Machine-learning estimates for real and hypothetical materials (not first-principles results).

CuLaCl$_4$ (C2/c, monoclinic) by ML-hybrid DFT (HSE06) -> predicted E$_g$^dir 4.15 eV
K3LaBi2O6 (P-3m1) by ML-DFT (r2SCAN) -> predicted E$_g$^dir 3.60 eV
Zn(ClO4)2 (R-3) by ML-hybrid DFT (HSE06) -> predicted E$_g$^dir 7.27 eV
HfV$_3$SbPbO$_{12}$ (R3, rhombohedral) by ML-DFT (r2SCAN) -> predicted E$_g$^dir 1.11 eV
BeRa$_6$C$_6$O$_{18}$ (P1, triclinic) by ML-DFT (r2SCAN) -> predicted E$_g$^dir 4.82 eV
Cs$_2$Pb$_3$O$_7$ (Cmcm, orthorhombic) by ML-PBE0 -> predicted E$_g$^dir 2.08 eV
K3RbNaAgBr3F3 (C2/m) by ML-hybrid DFT (HSE06) -> predicted E$_g$^dir 4.43 eV
PdBa$_3$Co$_3$O$_8$ (R$\bar{3}$m, rhombohedral) by ML-hybrid DFT (HSE06) -> predicted E$_g$^dir 2.08 eV
CuCaRaO$_3$ (C2/m, monoclinic) by ML-r2SCAN+U -> predicted E$_g$^dir 1.65 eV
Cd$_2$Tm$_{14}$Ca$_{10}$O$_{33}$ (R3m, rhombohedral) by ML-hybrid DFT (HSE06) (remark: 4f levels left out) -> predicted E$_g$^dir 4.50 eV
BiCoAs$_2$O$_8$ (P$\bar{3}$m1, trigonal) by ML-r2SCAN+U -> predicted E$_g$^dir 1.29 eV
HfCuN$_2$ (R$\bar{3}$m, rhombohedral) by ML-hybrid DFT (HSE06) -> predicted E$_g$^dir 1.59 eV